None of the values below was calculated or measured; each is a machine-learned estimate of what the named method would yield. Some random noise has been added.

If you need the work of separation after relaxation for In(101) on anti-CdI2-structured Ta2C(0001) with Zr at an areal density of 12.0 nm^-2 where the two meet (remark: not checked against measurements), surrogate DFT (r2SCAN) gives 2.1 J/m^2.
Within surrogate DFT (r2SCAN), the separation energy per unit area (after relaxation, impurity kept on the side that minimizes the energy) for a film of Ni(111) on Hf-terminated orthorhombic perovskite-structured SrHfO3(010) with an amount of Zr equivalent to 0.15 ML at the interface (remark: not checked against measurements) comes to 2.1 J/m^2.
The surrogate r2SCAN+rVV10 value of the relaxed adhesion energy (work per area to split the interface, minimized over which surface keeps the impurity) for a film of Ir(111) on rhenium diboride-structured ReB2(10-10) with 0.64 ML of S at the interface (remark: this method has passed no lab check, and failed one on pairs that react) is 1.63 J/m^2.
Next is a film of Mg(0001) on B-terminated aluminium diboride-structured MgB2(0001) with H at 1.8 atoms per nm² at the interface (remark: this method has passed no lab check, and failed one on pairs that react), where surrogate r2SCAN+rVV10 puts the film-substrate work of separation (including relaxation, with the impurity remaining on the surface where it is more stable) at 3.7 J/m^2.
Q: What is the surrogate r2SCAN+rVV10 relaxed adhesion energy (work per area to split the interface, minimized over which surface keeps the impurity) for the Ag(111)/SiO2(111) (α-cristobalite type) boundary decorated with S impurities at 5.7e14 cm⁻² (remark: this method failed a lab check: a work of adhesion's change between two substrates)? A: about 0.2 J/m^2.
Density functional theory with surrogate r2SCAN+rVV10 puts the work of separation after relaxation for the interface between Li(110) and N-terminated ε-Fe2N-structured Ta2N(-12-11) containing O at 2/3 monolayer coverage (remark: this method has passed no lab check, and failed one on pairs that react) at 2.3 J/m^2.
Result for a layer of W(110) on a substrate of fluorite-structured ThO2(111) with an amount of O equivalent to 0.40 ML sandwiched between them (remark: not checked against measurements), surrogate DFT (r2SCAN) level, relaxed work of adhesion: about 0.7 J/m^2.
According to surrogate r2SCAN+rVV10, the impurity-modified work of separation for Fe2P-structured Pd2Si(10-11) coated with Ta(110), with 2.3 O atoms per square nanometre at the boundary (remark: this method has passed no lab check, and failed one on pairs that react) equals 3.0 J/m^2.
